{"compound": "NbCr2FeCaLiO8", "space_group": "C2/m", "system": "(101) face", "method": "ML-RPBE", "adsorption energy of CO by RPBE [eV]": -1.22}
{"compound": "TiPt8", "space_group": "I4/mmm", "system": "(301) surface", "method": "an ML model of the study of adsorption in HSE06 (starting from r²SCAN's structures)", "adsorption energy of CO by HSE06 [eV]": -1.80}
{"compound": "SnSCNF", "space_group": "Pnma", "system": "(021) face", "method": "an ML model of the study of adsorption in HSE06+D4 (starting from r²SCAN+rVV10's structures)", "adsorption energy of CO by HSE06+D4 [eV]": -0.17}
{"compound": "La4TlKO4Te3", "space_group": "P4/mmm", "system": "(103) face", "method": "ML-r²SCAN", "adsorption energy of H by r2SCAN [eV]": -0.04}
{"compound": "Y4GeS3", "space_group": "I4/mmm", "system": "(101) surface", "method": "ML-RPBE", "adsorption energy of N by RPBE [eV]": 0.00}
{"compound": "CoScC2", "space_group": "Amm2", "system": "(113) face", "method": "ML-RPBE", "adsorption energy of N by RPBE [eV]": -0.63}
{"compound": "Cu5Se", "space_group": "C2/m", "system": "(111) surface", "method": "an ML model of the study of adsorption in HSE06+D4 (starting from r²SCAN's structures)", "adsorption energy of C by HSE06+D4 [eV]": 3.58}
{"compound": "BiLa2Pt3", "space_group": "P-3m1", "system": "(10-11) face", "method": "ML-RPBE", "adsorption energy of CO by RPBE [eV]": -1.03}
{"compound": "Pt12Mo2Ta6Mg3", "space_group": "Pmma", "system": "(001) face", "method": "ML-RPBE", "adsorption energy of O by RPBE [eV]": -0.10}
{"compound": "Bi2SnAgRb", "space_group": "C2/m", "system": "(001) face", "method": "ML-r²SCAN", "adsorption energy of OH by r2SCAN [eV]": -0.24}
{"compound": "GaRh2Sb3", "space_group": "P-4m2", "system": "(113) face", "method": "an ML model of the study of adsorption in HSE06 (starting from r²SCAN's structures)", "adsorption energy of H by HSE06 [eV]": -0.16}
{"compound": "Sn2CeO6", "space_group": "C2/m", "system": "(100) face", "method": "an ML model of the study of adsorption in HSE06+D4 (starting from r²SCAN's structures)", "adsorption energy of S by HSE06+D4 [eV]": 0.90}
{"compound": "Sn3S4", "space_group": "C2/m", "system": "(100) face", "method": "ML-RPBE", "adsorption energy of H by RPBE [eV]": 0.75}
{"compound": "In3Ti2C4", "space_group": "P6_3/mmc", "system": "(0001) face", "method": "ML-r²SCAN", "adsorption energy of C by r2SCAN [eV]": 4.25}
{"compound": "Bi13InZn7", "space_group": "Immm", "system": "(112) face", "method": "ML-r²SCAN", "adsorption energy of N by r2SCAN [eV]": 0.99}
{"compound": "Ru3C", "space_group": "Fm-3m", "system": "(110) face", "method": "ML-r²SCAN", "adsorption energy of O by r2SCAN [eV]": -0.64}
{"compound": "SrIrCu", "space_group": "Fmmm", "system": "(001) surface", "method": "ML-BEEF-vdW, on RPBE's structures", "adsorption energy of H by BEEF-vdW [eV]": -0.60}
{"compound": "Al2SiB2", "space_group": "P6_3cm", "system": "(11-21) face", "method": "ML-RPBE", "adsorption energy of OH by RPBE [eV]": -1.51}
{"compound": "Ni2Ge", "space_group": "Pnma", "system": "(210) face", "method": "ML-BEEF-vdW, on RPBE's structures", "adsorption energy of S by BEEF-vdW [eV]": -1.31}
{"compound": "TiScAs", "space_group": "I4/mmm", "system": "(101) face", "method": "an ML model of the study of adsorption in HSE06+D4 (starting from r²SCAN's structures)", "adsorption energy of H2O by HSE06+D4 [eV]": -1.34}
{"compound": "Ni3Ti2Hf3", "space_group": "P6_3/mcm", "system": "(10-11) face", "method": "ML-r²SCAN", "adsorption energy of O by r2SCAN [eV]": -3.50}
{"compound": "Mg2CrO5", "space_group": "C2/m", "system": "(101) surface", "method": "an ML model of the study of adsorption in HSE06 (starting from r²SCAN's structures)", "adsorption energy of NH3 by HSE06 [eV]": -1.11}
{"compound": "GeAs4Se8", "space_group": "F-43m", "system": "(111) surface", "method": "an ML model of the study of adsorption in HSE06 (starting from r²SCAN+rVV10's structures)", "adsorption energy of S by HSE06 [eV]": 0.61}
{"compound": "MoScGe", "space_group": "Pnma", "system": "(001) face", "method": "ML-BEEF-vdW, on RPBE's structures", "adsorption energy of CO by BEEF-vdW [eV]": -2.46}
{"compound": "Pd3Cu4Al9Hf6La", "space_group": "Fmmm", "system": "(111) face", "method": "an ML model of the study of adsorption in HSE06 (starting from r²SCAN+rVV10's structures)", "adsorption energy of S by HSE06 [eV]": -3.07}
{"compound": "SiPtAs2", "space_group": "Cmcm", "system": "(010) surface", "method": "an ML model of the study of adsorption in HSE06 (starting from r²SCAN's structures)", "adsorption energy of H by HSE06 [eV]": -0.17}
{"compound": "Sn2Fe2Ca", "space_group": "I4/mmm", "system": "(112) face", "method": "an ML model of the study of adsorption in HSE06 (starting from r²SCAN's structures)", "adsorption energy of S by HSE06 [eV]": -1.65}
{"compound": "VCeLaGeO4", "space_group": "P3m1", "system": "(10-11) face", "method": "ML-RPBE", "adsorption energy of N by RPBE [eV]": -0.50}
{"compound": "Bi2CuNi", "space_group": "Pmma", "system": "(011) face", "method": "ML-RPBE", "adsorption energy of CO by RPBE [eV]": -1.00}
{"compound": "Zn4Ir2Pr", "space_group": "I4/mmm", "system": "(112) face", "method": "ML-RPBE", "adsorption energy of CO by RPBE [eV]": -1.85}
{"compound": "GaCoSr", "space_group": "P4/nmm", "system": "(101) face", "method": "ML-r²SCAN", "adsorption energy of HCOO by r2SCAN [eV]": -3.43}
{"compound": "TiIrO4", "space_group": "Cmmm", "system": "(100) surface", "method": "ML-r²SCAN", "adsorption energy of OOH by r2SCAN [eV]": 3.44}